{"formula": "LaYCoAlO6", "sg": "P21", "xc": "ML-r²SCAN+U", "bulk modulus B0 [GPa]": 207}
{"formula": "WRh3 on Ge(111)", "xc": "ML-r2SCAN", "specific interface energy γi [J/m2]": 0.22}
{"formula": "MgAl₄As₄S", "sg": "#160", "xc": "ML-r2SCAN", "estimated band gap [eV]": 1.98}
{"formula": "Hf₃CS₂", "sg": "#194", "xc": "ML-r2SCAN", "formation energy from the elements [eV/atom]": -1.53}
{"formula": "Al2GeS", "sg": "Pm", "xc": "ML-r2SCAN", "G [GPa]": 35.1}
{"formula": "Ca3CoAl8O16", "sg": "P-4m2", "xc": "ML-r²SCAN+U", "G [GPa]": 81}
{"formula": "Hf", "sg": "P63/mmc", "case": "dilute Al solute", "xc": "ML-r2SCAN", "E_sol relative to the pure solute element [eV]": -0.63}
{"formula": "Sr₃VSb₃", "sg": "#14", "case": "Pd atom occupying a vanadium lattice site, under the most favorable growth conditions for the defect", "xc": "ML-r²SCAN with HSE06 band edges", "remark": "further charges may be stable", "defect formation energy E^f for a mid-gap Fermi level [eV]": 1.28}
{"formula": "CrRu₃Ag₂", "sg": "#46", "xc": "ML-PBEsol", "room-temperature resistivity [μΩ·cm]": 23.2}
{"formula": "Ba2HgAs2", "sg": "Ibam", "case": "(100) surface", "xc": "ML-RPBE", "nitrogen adsorption energy calculated with the RPBE functional [eV]": 1.32}
{"formula": "a-(Al₂O₃)₀.₃₅₈(B₂O₃)₀.₂₆₇(ZrO₂)₀.₃₃₃(Ta₂O₅)₀.₀₄₂", "xc": "ML-r²SCAN with HSE06's shift", "remark": "a learned potential made the glass; this method failed a lab check", "estimated optical gap E_opt from Tauc extrapolation [eV]": 5.41}
{"formula": "In₀.₁₈₇₅Ga₀.₈₁₂₅As₀.₉₃₇₅P₀.₀₆₂₅/AlP, (110) orientation, at the in-plane lattice constant of GaAs", "xc": "ML-HSE06 + SOC", "remark": "this method failed a lab check", "barrier height for holes going from the first layer to the second layer [eV]": 1.00}
{"formula": "LaNiSi3", "sg": "I4mm", "xc": "ML-r2SCAN", "formation energy from the elements [eV/atom]": -0.67}
{"formula": "BaAcGa₃O₇", "sg": "#35", "xc": "ML-r2SCAN", "remark": "without LO-TO splitting", "highest-frequency Γ mode without LO–TO splitting [cm^-1]": 786}
{"formula": "Ge₂P₂Se₆", "sg": "#7", "case": "Se vacancy defect", "xc": "ML-r²SCAN+rVV10 with HSE06 band edges", "remark": "further charges may be stable", "(0/+) CTL above the VBM [eV]": 0.13}
{"formula": "Sc₃GeS₂", "sg": "#164", "case": "S vacancy migration, path: the easiest", "xc": "ML-r²SCAN on a learned potential's paths", "migration energy [eV]": 2.78}